Machine-learning estimates, not calculations

The complex formed by substitutional Zr on the Hf site and an interstitial F atom in HfO2 (Pca21) was studied in ML-estimated HSE06, where its binding energy (positive if they attract) (Zr_Hf(0) + F_i(+1) → Zr_Hf–F_i(+1)) equals 0.02 eV.

Sn_i migration in ZrO2 (P42/nmc) (tetragonal, neutral) was studied in ML-estimated r²SCAN, where its migration barrier equals 1.17 eV.

Within surrogate HSE06, Sr on Si's site next to interstitial Cr in alpha-quartz SiO2 (P3221) (remark: shallow levels aren't counted) is found to have a transition level above valence band (+1/0) of 2.87 eV.

The complex formed by a substitutional Br impurity and an interstitial O atom in α-Ge was studied in ML-HSE06, where its binding energy (positive if they attract) (Fermi level at the valence band's top) equals 0.3 eV.

The complex formed by substitutional Ba on the Ga site and substitutional Sn on the Ga site in beta-Ga2O3 was studied in ML-predicted HSE06 (remark: shallow levels aren't counted), where its transition level above valence band (+1/0) equals 0.96 eV.

The complex formed by substitutional Ga on the Si site and an interstitial Fe atom in 4H-SiC (P63mc) was studied in surrogate HSE06 (remark: shallow levels aren't counted), where its transition level above valence band (+1/0) equals 0.96 eV.

Na on Ga's site next to Na on Zn's site in InGaZnO4 (P2/m) (an ordered alloy) was studied in surrogate HSE06 (remark: shallow levels aren't counted), where its transition level above valence band (+1/0) equals 0.22 eV.

The complex formed by substitutional C on the O site and substitutional Te on the O site in hafnon (HfSiO4) was studied in ML-HSE06, where its binding energy (positive if they attract) (C_O(+4) + Te_O(0) → C_O–Te_O(+4)) equals 2.34 eV.

Within ML-estimated HSE06, the complex formed by substitutional Li on the B site and substitutional Mg on the B site in cubic BN is found to have a binding energy (positive if they attract) (Li_B(-2) + Mg_B(-1) → Li_B–Mg_B(-3)) of -1.56 eV.

Within estimated HSE06, Ga on Si's site next to Ru on Si's site in zinc-blende SiGe (F-43m) (an ordered alloy) is found to have a binding energy (positive if they attract) (Ga_Si(-1) + Ru_Si(+2) → Ga_Si–Ru_Si(+1)) of 0.54 eV.

The complex formed by substitutional Ta on the Ge site and an interstitial Cr atom in hexagonal GeO2 was studied in ML-estimated HSE06 (remark: shallow levels aren't counted), where its transition level above valence band (0/-1) equals 5.45 eV.

Within estimated HSE06, the complex formed by substitutional I on the N site and an interstitial Li atom in β-Si3N4 (P63/m) (remark: shallow levels aren't counted) is found to have a transition level above valence band (+3/+1) of 2.55 eV.

Within ML-HSE06, the complex formed by substitutional C on the As site and substitutional S on the As site in c-BAs is found to have a binding energy (positive if they attract) (between neutral defects) of 2.42 eV.

Within estimated HSE06, Be on Ce's site next to C on O's site in ceria (CeO2) (Fm-3m) is found to have a binding energy (positive if they attract) (Be_Ce(-2) + C_O(+4) → Be_Ce–C_O(+2)) of 3.82 eV.

Within surrogate HSE06, the complex formed by substitutional Cl on the O site and substitutional Si on the Ti site in rutile (TiO2) (remark: shallow levels aren't counted) is found to have a transition level above valence band (+3/+1) of 0.5 eV.

Zn on Ga's site next to interstitial Cl in wurtzite GaN (P63mc) was studied in ML-predicted HSE06, where its binding energy (positive if they attract) (Fermi level at the conduction band's bottom) equals -0.05 eV.

Within ML-estimated HSE06, Ge on Zn's site next to Y on Zn's site in wurtzite ZnO (P63mc) (remark: shallow levels aren't counted) is found to have a transition level above valence band (+3/+1) of 1.91 eV.

Within surrogate HSE06, Si_i migration in ZnTe (F-43m) (zinc-blende, +4 charge state) is found to have a migration barrier of 1.42 eV.

Vac_Al-mediated Ni_Al diffusion in AlAs (F-43m) (zinc-blende, -2 charge state) was studied in ML-r²SCAN, where its migration barrier equals 1.94 eV.

Within estimated HSE06, Cl on O's site next to N on O's site in cubic Sc2O3 (Ia-3) is found to have a binding energy (positive if they attract) (Cl_O(+1) + N_O(0) → Cl_O–N_O(+1)) of 0.21 eV.

Within ML-predicted HSE06, the complex formed by substitutional Ni on the Al site and an interstitial Na atom in α-Al2O3 (remark: shallow levels aren't counted) is found to have a transition level above valence band (-1/-2) of 7.09 eV.

Vac_S-mediated Se_S diffusion in ZnS (F-43m) (zinc-blende, neutral) was studied in ML-predicted HSE06, where its migration barrier equals 2.8 eV.

Within estimated HSE06, Be migration by the interstitial mechanism in LaAlO3 (R-3c) (rhombohedral, charge +2) is found to have a migration barrier of 1.44 eV.

Vac_Mg-mediated Sn_Mg diffusion in MgO (Fm-3m) (rock-salt, -2 charge state) was studied in surrogate r²SCAN, where its migration barrier equals 2.36 eV.